Machine-learning estimates, not calculations

* cubic Cu₁₅Si₄(100)/cubic CdTe(100) interface: estimated r²SCAN+rVV10 (remark: this method failed a lab check: work of separation) work of separation 1.05 J/m²
* hexagonal LaCu₂(101̄1)/tetragonal NbIr(100) interface: estimated r²SCAN+rVV10 work of separation 3.83 J/m²
* cubic BN(110)/orthorhombic ZnO₂H₂(001) interface: estimated r²SCAN+rVV10 work of separation 1.34 J/m²
* cubic NbRh₃(110)/tetragonal BaTiO₃(110) interface: estimated r²SCAN+rVV10 (remark: this method failed a lab check: work of separation) work of separation 2.27 J/m²
* cubic Rh₂P(100)/hexagonal Re(0001) interface: estimated r²SCAN+rVV10 work of separation 5.39 J/m²
* Fm-3m Au(111) on I4/mmm Ba2HfS4(001): estimated r²SCAN+rVV10 (remark: this method failed a lab check: work of separation) work of separation 0.8 J/m²
* Fm-3m NdSe(100) on P-3m1 MgI2(0001): estimated r²SCAN+rVV10 (remark: this method failed a lab check: work of separation) work of separation 0.31 J/m²
* Pnma Co2Si(101) on P63/mmc C(0001): estimated r²SCAN+rVV10 work of separation 0.78 J/m²